Task: estimate the ML-r²SCAN result for orthorhombic Sr3IrO5 (space group #71).
Answer: width of hyperbolic range 1.282 eV

Task: estimate the ML-r²SCAN result for orthorhombic La2Pt5Si (space group #44).
Answer: width of hyperbolic range 0.000 eV

Q: What does ML-r²SCAN give for orthorhombic Nd3Au9Zn2 (space group #71)?
A: The width of hyperbolic range is 0.000 eV.

Q: What does ML-r²SCAN give for orthorhombic Hf4InC2 (space group #63)?
A: The width of hyperbolic range is 0.000 eV.

Task: estimate the ML-r²SCAN result for HfPdZn2 (space group Pmmn).
Answer: width of hyperbolic range 0.000 eV

Q: What does ML-r²SCAN give for MgO5 (space group Cmmm)?
A: The width of hyperbolic range is 0.580 eV.

Task: estimate the ML-r²SCAN result for hexagonal Zr4Te2PS (space group #187).
Answer: width of hyperbolic range 0.000 eV

Q: What does ML-r²SCAN give for LaAl9Pd2 (space group I41/amd)?
A: The width of hyperbolic range is 0.000 eV.

Q: What does ML-r²SCAN give for hexagonal DyPdPb (space group #186)?
A: The width of hyperbolic range is 0.000 eV.

Q: What does ML-r²SCAN give for rhombohedral Ti2Cr3Si (space group #166)?
A: The width of hyperbolic range is 0.000 eV.

Q: What does ML-r²SCAN give for hexagonal MgFe2Al (space group #194)?
A: The width of hyperbolic range is 0.000 eV.

Q: What does ML-r²SCAN give for LaZn2 (space group C2/c)?
A: The width of hyperbolic range is 0.000 eV.

Task: estimate the ML-r²SCAN result for orthorhombic Zr6SiRh5 (space group #71).
Answer: width of hyperbolic range 0.000 eV

Q: What does ML-r²SCAN give for rhombohedral Ba8Au3 (space group #148)?
A: The width of hyperbolic range is 0.000 eV.

Task: estimate the ML-r²SCAN result for monoclinic LaInCuGeTe4 (space group #6).
Answer: width of hyperbolic range 0.028 eV

Q: What does ML-r²SCAN give for Pt6PdSi (space group P-6m2)?
A: The width of hyperbolic range is 0.000 eV.